Rh(111) on In2O3(01−12) (corundum structure); ML-r²SCAN+rVV10 (remark: this method failed a lab check); work of separation W_sep: 2.06 J m-2
Pd in Fm3̄m, cubic, Ca in dilute solid solution; ML-r2SCAN; E_sol relative to the pure solute element: -1.88 eV
amorphous Te₀.₃₇Ge₀.₂₉As₀.₂₉Sb₀.₀₅; ML-r²SCAN+rVV10 (remark: a learned potential made the glass); ρ: 5.32 g/cm³
Sr₃Ti₅O₁₂ in C2/c, monoclinic, Ti/Sr site exchange, charge: 0; ML-r²SCAN+U; ΔE for site exchange of a nearby atom pair: 2.82 eV
NaLa(NbO4)F in R-3m; ML-r2SCAN; effective mass of electrons: 1.43 m_e
SrIn₂O₄ (100) [Pnma] covered by Ca (110) [Fm3̄m]; ML-r²SCAN+rVV10 (remark: this method failed a lab check); work of separation W_sep: 3.48 J m-2
β-Ga₂O₃ (010) with an ErZn₁₂ overlayer; ML-r²SCAN with HSE06 band edges (remark: this method failed a lab check; 4f levels left out); n-type Schottky barrier: 0.43 eV
Y2Mg2O5 in R32; ML-r2SCAN; εs: 18.4